About these data: all values are estimated by a machine-learned model of the named method and are neither calculated nor measured. Some random noise has been added.

Our ML-estimated HSE estimate of the total association energy (energy released when the vacancy and all dopants come together, all species neutral) for a vacant site bordered by two Zn and one Be in substitutional positions in diamond-cubic Ge (Fd-3m) is about 2.7 eV.
With ML-estimated r²SCAN, the dopant segregation energy (best interface site relative to the semiconductor interior, negative if the interface is preferred) for an interface between ErAs (rock salt) and Si (100) containing gallium occupying one Si site (remark: an idealized interface) is -0.79 eV.
The total cluster binding energy obtained with ML-estimated HSE for a vacancy with four S on neighbouring lattice sites in elemental silicon-I (remark: all defects neutral) is about 11.0 eV.
For a system consisting of Bi (0001) on rock salt-type MgO (001) with 1/2 ML of sulfur between them (remark: not checked against measurements), the ML-estimated r²SCAN film-substrate work of separation (including relaxation, with the impurity remaining on the surface where it is more stable) is 0.24 J/m².
The pair binding energy (energy cost of separating the pair) for neutral pair from neutral constituents obtained with ML-estimated HSE for a pair made of a S substitutional on Si and a W substitutional on Ge (S_Si–W_Ge) in zinc-blende Si0.5Ge0.5 (compositionally ordered alloy) is about 2.25 eV.
ML-estimated r²SCAN | Au (001) on scheelite-type CaMoO₄ (001) with sulfur at 0.92 monolayer coverage where the two meet (remark: not checked against measurements) | relaxed separation energy per unit area | about 0.1 J/m²
Going by ML-estimated r²SCAN, the film-substrate work of separation (including relaxation, with the impurity remaining on the surface where it is more stable) for the NiAl (110)/rutile-type MgF₂ (100) stack with 1.1e15 chromium atoms per square centimetre between the layers (remark: not checked against measurements) should be about 0.58 J/m².
When the (Sn_Cd–Ru_i) defect complex in zincblende CdTe is treated with ML-estimated HSE, the binding energy (positive if they attract) (between neutral defects) is 1.2 eV.
The ML-estimated r²SCAN number for the bulk-to-interface segregation energy of an interface between Hf₅Ge₃ and Ge (111) containing the Ga_Ge substitutional defect (remark: an idealized interface) is -0.8 eV.
The work of separation obtained with ML-estimated r2SCAN+rVV10 for the Ag (001)/rutile-type SnO₂ (110) junction incorporating 1/3 ML of fluorine (remark: this method failed a lab check: a work of adhesion's change between two substrates) is 1.9 J/m².
What does ML-estimated r²SCAN give for the relaxed separation work of the Sn (100)/TiSi₂ (010) (C54 type) stack with 6.6e14 atoms/cm² of chlorine between the layers (remark: not checked against measurements)? 0.1 J/m².
The ML-estimated r2SCAN+rVV10 functional places the work of separation (relaxed, with the impurity staying on whichever surface gives the lower energy) for a layer of Au (111) on a substrate of Pt-ended delafossite-type PtCoO₂ (0001) with an amount of fluorine equivalent to 0.29 ML sandwiched between them (remark: this method has passed no lab check, and failed one on pairs that react) at about 2.20 J/m².
The entry for a pair made of interstitial nickel and substitutional arsenic (Ni_i–As_C) in diamond (C) records the ML-estimated HSE binding energy for neutral defects (positive means attraction) as 1.80 eV.
The pairing energy (isolated defects minus complex) for neutral defects obtained with ML-estimated HSE for Cu on Si's site next to S on Si's site in diamond cubic Si (Fd-3m) is 2.5 eV.
In the ML-estimated r²SCAN description of the Ag (111)/Ta-ended aluminium diboride-type TaB₂ (0001) junction incorporating a sheet density of 1.0e15 chlorine atoms per cm² (remark: not checked against measurements), the work of separation (relaxed, with the impurity staying on whichever surface gives the lower energy) is 0.2 J/m².
The ML-estimated HSE functional places the binding energy (energy released on pairing) for neutral defects for C on Si's site next to interstitial Cl in diamond cubic Si (Fd-3m) at about 0.2 eV.
Using ML-estimated HSE, we find that the binding energy (cost of moving the two defects far apart, all species neutral) for monolayer MoSe₂ with an added sulfur atom on top of the layer sitting right next to a single fluorine atom replacing Se is about 2.31 eV.
